# Machine-learning estimates

With ML-r2SCAN+rVV10, we obtain for triclinic Tl$_2$InAuS$_2$ (space group P-1) a vibrational free energy F$_{vib}$ at T = 200 K of -24.9 meV atom⁻¹.

With ML-r2SCAN+rVV10, we obtain for tetragonal Ti$_2$FeNiSb$_2$ (space group P4bm) a vibrational free energy F$_{vib}$ at T = 200 K of 20.9 meV atom⁻¹.

Calculations on SrI2 (space group P-3m1) with ML-r2SCAN+rVV10 yield a vibrational free energy F$_{vib}$ at T = 200 K of -34.6 meV atom⁻¹.

With ML-r2SCAN, we obtain for orthorhombic Ti$_2$Co$_7$As$_8$ (space group Pnma) a vibrational free energy F$_{vib}$ at T = 200 K of 21.0 meV atom⁻¹.

With ML-r2SCAN, we obtain for TiPdPt (space group P-62m) a vibrational free energy F$_{vib}$ at T = 200 K of 0.8 meV atom⁻¹.

Calculations on orthorhombic Sc$_8$FeBi$_2$ (space group Immm) with ML-r2SCAN+rVV10 yield a vibrational free energy F$_{vib}$ at T = 200 K of 2.9 meV atom⁻¹.

Calculations on orthorhombic CaMg$_3$Si$_2$ (space group Pmc2$_1$) with ML-r2SCAN yield a vibrational free energy F$_{vib}$ at T = 200 K of 22.6 meV atom⁻¹.

With ML-r2SCAN+U, we obtain for orthorhombic Cd(SO$_2$)$_2$(AsF$_6$)$_2$ (space group Fdd2) a vibrational free energy F$_{vib}$ at T = 200 K of 47.2 meV atom⁻¹.

Calculations on monoclinic SrAgF$_4$ (space group C2/m) with ML-r2SCAN yield a vibrational free energy F$_{vib}$ at T = 200 K of 21.3 meV atom⁻¹.

Calculations on Pb3HfTi2O9 (space group Pmm2) with ML-r2SCAN yield a vibrational free energy F$_{vib}$ at T = 200 K of 36.6 meV atom⁻¹.

With ML-r2SCAN+rVV10, we obtain for monoclinic Ca$_6$Y$_6$SiS$_{10}$O$_{10}$ (space group C2/m) a vibrational free energy F$_{vib}$ at T = 200 K of 38.3 meV atom⁻¹.

Calculations on orthorhombic ordered Cd$_{0.75}$Mg$_{0.25}$O (space group Cmmm) with ML-r2SCAN yield a vibrational free energy F$_{vib}$ at T = 200 K of 32.7 meV atom⁻¹.

With ML-r2SCAN, we obtain for rhombohedral V$_2$Ag$_5$Bi$_2$PO$_{14}$ (space group R3c) a vibrational free energy F$_{vib}$ at T = 200 K of 42.3 meV atom⁻¹.

With ML-r2SCAN, we obtain for rhombohedral Ta$_4$C$_3$S$_2$ (space group R3m) a vibrational free energy F$_{vib}$ at T = 200 K of 49.1 meV atom⁻¹.

With ML-r2SCAN+U+rVV10, we obtain for triclinic HoBr$_3$ (holmium tribromide) (space group P-1) a vibrational free energy F$_{vib}$ at T = 200 K of -19.8 meV atom⁻¹.

With ML-r2SCAN+U, we obtain for trigonal Na$_2$SrCoV$_2$O$_8$ (space group P-3) a vibrational free energy F$_{vib}$ at T = 200 K of 50.2 meV atom⁻¹.

Calculations on tetragonal Cr$_2$SiP$_2$S$_2$O$_{16}$ (space group I4$_1$/amd) with ML-r2SCAN+U yield a vibrational free energy F$_{vib}$ at T = 200 K of 92.2 meV atom⁻¹.

With ML-r2SCAN+U, we obtain for Sr3Ti7Ge6O26 (space group R32) a vibrational free energy F$_{vib}$ at T = 200 K of 59.8 meV atom⁻¹.

With ML-r2SCAN, we obtain for triclinic Li$_2$Si$_3$S (space group P-1) a vibrational free energy F$_{vib}$ at T = 200 K of 39.8 meV atom⁻¹.

With ML-r2SCAN, we obtain for monoclinic SrNbVO$_6$ (space group C2/c) a vibrational free energy F$_{vib}$ at T = 200 K of 55.9 meV atom⁻¹.

Calculations on monoclinic La(CN$_2$)F (space group P2$_1$/m) with ML-r2SCAN yield a vibrational free energy F$_{vib}$ at T = 200 K of 76.3 meV atom⁻¹.

Calculations on GeSb2S6 (space group R3) with ML-r2SCAN+rVV10 yield a vibrational free energy F$_{vib}$ at T = 200 K of 15.0 meV atom⁻¹.

Calculations on CrSiTe3 (space group R-3) with ML-r2SCAN+rVV10 yield a vibrational free energy F$_{vib}$ at T = 200 K of 4.3 meV atom⁻¹.

With ML-r2SCAN, we obtain for tetragonal Mg$_2$OS (space group I-42d) a vibrational free energy F$_{vib}$ at T = 200 K of 48.2 meV atom⁻¹.

With ML-r2SCAN+rVV10, we obtain for orthorhombic Ba$_2$CaTe$_3$ (space group Immm) a vibrational free energy F$_{vib}$ at T = 200 K of -23.7 meV atom⁻¹.

With ML-r2SCAN+rVV10, we obtain for Sr2BaTe3 (space group Immm) a vibrational free energy F$_{vib}$ at T = 200 K of -23.5 meV atom⁻¹.

With ML-r2SCAN, we obtain for trigonal Ca$_{10}$(AsO$_4$)$_6$W (space group P-3) a vibrational free energy F$_{vib}$ at T = 200 K of 51.3 meV atom⁻¹.

With ML-r2SCAN+rVV10, we obtain for triclinic AuInO$_2$ (space group P1) a vibrational free energy F$_{vib}$ at T = 200 K of 34.5 meV atom⁻¹.

Calculations on monoclinic K$_2$As$_2$O$_5$F$_2$ (space group C2/c) with ML-r2SCAN yield a vibrational free energy F$_{vib}$ at T = 200 K of 44.1 meV atom⁻¹.

With ML-r2SCAN, we obtain for rhombohedral CsAlO$_2$ (caesium aluminate) (space group R-3m) a vibrational free energy F$_{vib}$ at T = 200 K of 45.5 meV atom⁻¹.

With ML-r2SCAN, we obtain for orthorhombic Al$_2$Ge$_2$O$_7$ (space group Fdd2) a vibrational free energy F$_{vib}$ at T = 200 K of 79.2 meV atom⁻¹.

Calculations on monoclinic InS (indium(II) sulfide) (space group C2/m) with ML-r2SCAN yield a vibrational free energy F$_{vib}$ at T = 200 K of 5.2 meV atom⁻¹.